Estimates, from a fitted model

For each compound: ML-estimated total thermal conductivity [W/m·K]; ML-estimated formation enthalpy [eV/atom]; ML-estimated bulk modulus K [GPa]
KNa3Se2 = 2.6 -1.3 23.8
Re0.13Sb0.87 = 2.7 -0.01 59
Sc0.8V0.2N0.86O0.14 = 6.8 -2.1 187
Pr0.95Nd0.05As5O14 = 2.7 -1.8 69
TeCdBi [P4/nmm] = 0.9 -0.27 31.2
Ge1.5Sb1.5Y5 = 2.5 -1.0 70
Tm2Ca10Mo2O19 = 2.2 -3.2 109
ZrPbSe2O8 = 1.4 -1.7 52
CsNaCu [P4/nmm] = 19 0.06 7.8
Ca2H2Mo2O9 [C2] = 2.5 -2.3 52
Li8Cd3CuSn4 = 36 -0.33 41.5
SiO = 16 -2.1 39.4
Fe0.17P0.9As0.1Se2 [P-3m1] = 2.2 -0.19 23.8
Rb3TlBr6 = 0.40 -1.5 12.5
Nd4Mo3RuO14 = 2.1 -2.8 143
Cs0.4Li1.6O2 = 1.7 -1.6 50.1
Y7Lu3C3O21 = 2.3 -3.4 141
Ga6FeTe2 = 3.9 -0.26 59
KGdW1.97Te0.03O8 [C2/c] = 3.0 -2.7 103
LiBi3(BrO2)2 = 0.9 -1.4 49.6
Ba3Hf2S7 = 1.0 -2.1 69
Sr3ErScO6 = 1.5 -3.5 110
Zn0.98Be0.02Se = 9 -0.9 65
ScNiAs = 5.4 -1.1 129